## monoclinic SrGaY2Se4 [P2/m]
ML-r2SCAN+rVV10 results
cohesive energy: 4.87 eV/atom

## tetragonal La2AuGa [P4/mmm]
ML-DFT-r2SCAN results
cohesive energy: 4.26 eV/atom

## cubic Sr3BeSe4 [P-43m]
ML-r2SCAN+rVV10 results
cohesive energy: 4.26 eV/atom

## rhombohedral GaSiSe [R3m]
ML-DFT-r2SCAN results
cohesive energy: 3.77 eV/atom

## monoclinic C10H8Ag3BrN2O4W2 [C2/c]
ML-r2SCAN+rVV10 results
cohesive energy: 5.20 eV/atom

## monoclinic PdTeO4 [P2_1/c]
ML-DFT-r2SCAN results
cohesive energy: 3.71 eV/atom

## trigonal LiSbTeSe [P3m1]
ML-r2SCAN+rVV10 results
cohesive energy: 2.97 eV/atom

## cubic V3Al3C [Fd-3m]
ML-DFT-r2SCAN results
cohesive energy: 5.05 eV/atom

## YTa2 [Cmcm]
ML-DFT-r2SCAN results
cohesive energy: 6.48 eV/atom

## monoclinic Pd8Pt2Bi [C2/m]
ML-DFT-r2SCAN results
cohesive energy: 4.33 eV/atom

## orthorhombic Cs2ZnOF2 [Immm]
ML-DFT-r2SCAN results
cohesive energy: 3.54 eV/atom

## orthorhombic Bi3SbO6 [Cmc2_1]
ML-DFT-r2SCAN results
cohesive energy: 3.89 eV/atom

## triclinic Zn8GaO7P16 [P1]
ML-DFT-r2SCAN results
cohesive energy: 3.54 eV/atom

## monoclinic Zr9Ba10 [P2/m]
ML-DFT-r2SCAN results
cohesive energy: 3.57 eV/atom

## TaMo7Ge4Si12 [I4/mmm]
ML-DFT-r2SCAN results
cohesive energy: 5.29 eV/atom

## rhombohedral LaGaGe3O9 [R-3]
ML-DFT-r2SCAN results
cohesive energy: 5.38 eV/atom

## Y2IrPt3Ga2 [P3m1]
ML-DFT-r2SCAN results
cohesive energy: 5.81 eV/atom

## tetragonal Ti10HgGeBa4 [I422]
ML-DFT-r2SCAN results
cohesive energy: 3.75 eV/atom

## tetragonal Au2TaH [P4/nmm]
ML-DFT-r2SCAN results
cohesive energy: 4.42 eV/atom

## tetragonal Hf2GeSb3 [P-4m2]
ML-DFT-r2SCAN results
cohesive energy: 4.50 eV/atom

## cubic Ni2NbAl [F-43m]
ML-DFT-r2SCAN results
cohesive energy: 5.26 eV/atom

## rhombohedral Zr2V2C3 [R-3m]
ML-DFT-r2SCAN results
cohesive energy: 6.97 eV/atom

## tetragonal SrGaGe [I4/mmm]
ML-DFT-r2SCAN results
cohesive energy: 3.36 eV/atom

## orthorhombic BiAg2O4 [Fddd]
ML-DFT-r2SCAN results
cohesive energy: 3.27 eV/atom